Surrogate-model predictions

At the estimated r2SCAN+rVV10 level, P6/mmm SrPd5(0001) on Fm-3m Rh(110) shows a work of separation of 3.94 J/m².

According to estimated r2SCAN+rVV10, a CsCl-type TbMg(100)/tetragonal HfSiS(001) stack has a work of separation of 1.89 J/m².

According to estimated r2SCAN+rVV10, a CrB-type NiB(010)/half-Heusler TaRuSb(110) stack (remark: this method failed a lab check: work of separation) has a work of separation of 2.83 J/m².

According to estimated r2SCAN+rVV10, an orthorhombic Ni₂Si(101)/hexagonal MnAs(101̄0) stack has a work of separation of 2.4 J/m².

According to estimated r2SCAN+rVV10, a β-Co(111)/rhombohedral Bi₂Se₃(0001) stack (remark: this method failed a lab check: work of separation) has a work of separation of 1.15 J/m².

At the estimated r2SCAN+rVV10 level, an orthorhombic SrZrO₃(010)/orthorhombic SrHfO₃(010) stack shows a work of separation of 3 J/m².

According to estimated r2SCAN+rVV10, Pbcn FeAl3Si2(100) on Fm-3m NdSe(100) has a work of separation of 1.43 J/m².

According to estimated r2SCAN+rVV10, P21/m Pt6Si5(001) on P63/mmc Cd(10-10) has a work of separation of 2.21 J/m².

According to estimated r2SCAN+rVV10, a L12 ThRh₃(110)/tetragonal ZnSnP₂(110) stack (remark: this method failed a lab check: work of separation) has a work of separation of 3.89 J/m².

At the estimated r2SCAN+rVV10 level, P63/mmc Zr(10-11) on R-3m Ca2AsI(0001) (remark: this method failed a lab check: work of separation) shows a work of separation of 0.75 J/m².

At the estimated r2SCAN+rVV10 level, a cubic BaSnO₃(100)/orthorhombic ThS₂(100) stack shows a work of separation of 1.42 J/m².

At the estimated r2SCAN+rVV10 level, a CsCl-type HoRh(110)/cubic Rb₂O(110) stack (remark: this method failed a lab check: work of separation) shows a work of separation of 1.46 J/m².

According to estimated r2SCAN+rVV10, a cubic V₃Ge(111)/cubic PtAl(111) stack has a work of separation of 4.81 J/m².

At the estimated r2SCAN+rVV10 level, Fm-3m Mg2Sn(111) on Pnma SrHfO3(010) shows a work of separation of 1.22 J/m².

At the estimated r2SCAN+rVV10 level, a face-centered cubic Au(111)/H-phase Ti₂AlN(0001) stack shows a work of separation of 4.78 J/m².

According to estimated r2SCAN+rVV10, a trigonal BaSb₂O₆(112̄0)/orthorhombic PtF₄(010) stack has a work of separation of 1.27 J/m².

According to estimated r2SCAN+rVV10, a tetragonal Ca₄Sb₂O(001)/cubic PbSe(110) stack has a work of separation of 0.58 J/m².

At the estimated r2SCAN+rVV10 level, a hexagonal BaNiO₃(112̄0)/cubic RuSi(100) stack shows a work of separation of 2.2 J/m².

At the estimated r2SCAN+rVV10 level, Fm-3m CoSi2(110) on P63/mmc Dy(10-10) shows a work of separation of 3.84 J/m².

At the estimated r2SCAN+rVV10 level, a cubic ScPt₃(111)/hexagonal TaS₂(0001) stack shows a work of separation of 2.15 J/m².

At the estimated r2SCAN+rVV10 level, CoAl(110) deposited on LaAlO₃(101̄0) (rhombohedral perovskite structure) (remark: this method failed a lab check: a work of adhesion's change between two substrates) shows a work of separation of 1.11 J/m².

At the estimated r2SCAN+rVV10 level, a hexagonal PtSn(101̄0)/orthorhombic YSi(111) stack shows a work of separation of 1.71 J/m².

At the estimated r2SCAN+rVV10 level, a SiO₂(100) [I4̄2d]/monoclinic Cu₂SiS₃(010) stack shows a work of separation of 1.69 J/m².

At the estimated r2SCAN+rVV10 level, a cubic MgPd(111)/orthorhombic Sr₂Nb₂O₇(010) stack (remark: this method failed a lab check: work of separation) shows a work of separation of 1.2 J/m².

According to estimated r2SCAN+rVV10, P-421m BaTe3(100) on I4/m Ga2Te5(100) has a work of separation of 0.38 J/m².

According to estimated r2SCAN+rVV10, a trigonal PtS₂(0001)/cubic NaF(100) stack has a work of separation of 0.28 J/m².

At the estimated r2SCAN+rVV10 level, a tetragonal PtS(110)/orthorhombic InI(001) stack shows a work of separation of 1.15 J/m².

According to estimated r2SCAN+rVV10, a rhombohedral CaCN₂(011̄2)/cubic PbS(110) stack has a work of separation of 0.44 J/m².

At the estimated r2SCAN+rVV10 level, a L12-ordered CuAu₃(100)/monoclinic Pt₃Si(110) stack shows a work of separation of 3.13 J/m².

According to estimated r2SCAN+rVV10, a monoclinic As₂S₃(010)/tetragonal ZnSnAs₂(110) stack has a work of separation of 0.34 J/m².

According to estimated r2SCAN+rVV10, a cubic Nb₃Sn(110)/cubic CdS(110) stack (remark: this method failed a lab check: work of separation) has a work of separation of 2.35 J/m².

According to estimated r2SCAN+rVV10, a body-centered cubic Ta(100)/orthorhombic VB(010) stack has a work of separation of 4.96 J/m².